Neural-network predictions for known or invented materials.

Calculations on amorphous Al0.76La0.12Hf0.12O1.56 with ML-r²SCAN+rVV10 (remark: a learned potential made the glass) yield a formation energy per atom of -3.37 eV per atom. Calculations on V_Ag^× in LaCdAgSe3 (Cm) (Ag-rich chemical potentials) with ML-r²SCAN+rVV10 yield an energy of formation of 0.68 eV. With ML-r²SCAN+rVV10 with HSE06 band edges, we obtain for Cd_S in BeCd3S4 (I-42m) (remark: further charges may be stable) an acceptor ionization energy (0/−1) of 2.75 eV. Calculations on Ga0.875Al0.125As/GaAs grown on GaP0.9375Sb0.0625(001) with ML-HSE06 + spin-orbit coupling (remark: this method failed a lab check) yield a conduction band offset (GaAs relative to Al0.125Ga0.875As) of -0.04 eV.